Estimates, from a fitted model

ML-estimated band gap [eV]
Ga0.37In1.63Se3 | 1.96
GaZnAlSe4 | 2.93
Zn6Si6H12O24 | 6.08
SnP2 | 0.88
P212121 K2Ba3(P2S7)2 | 3.57
Cs2LiBiCl6 | 3.47
CsK4.92Tl0.08Se3 | 2.34
Rb3Nb9(TiO8)4 | 3.20
Rb2NiYF6 | 3.52
Sr2B6O11 | 6.98
VAg0.94Na0.06Br2O8 | 2.19
Ni(HSe)2 | 1.25
Al2S2SrTe2 | 3.09
Im-3 BaSb2S | 0.88
Na3As0.98Bi0.02 | 0.95
InAs0.06Sb0.94 | 0.16
Al0.06In0.94Sb | 0.33
Pb0.96Cd0.04S2 | 1.14
Rb2Hg3Se3S | 1.97
Ag6PSe5Cl | 1.59
CuGa0.6Cr0.4O2 | 2.86
Tb4GaSbSe9 | 1.51
K2CdSi2S6 | 3.33
Cu2ScSbO6 | 2.51
strontium diarsenate | 4.81
CS | 4.59
InRh4N5 | 0.77
Cs0.04Rb1.96TiBr6 | 1.70
Ce2Zn2Se2O3 | 2.33
Au3Bi5O12 | 1.80
TaBrSe2O7 | 3.83
V2Te0.6Ir1.4O9 | 1.36